glassy W36Ni11N53 by ML-r2SCAN (remark: a learned potential made the glass) → formation energy -0.19 eV per atom
TmZnAsO [P4/nmm] by ML-r2SCAN → mean κ_lat at 300 K with no phonon–isotope scattering (r2SCAN phonon BTE) 5.2 W m-1 K-1
Ru7 Zn1 [No. 187], point defect V_Zn (q = 0), Zn-rich by ML-r2SCAN → ΔEf 2.03 eV
N3 Ti1 W1 [No. 8], (11-1) surface plane by ML-r2SCAN → surface formation energy 1.32 J/m²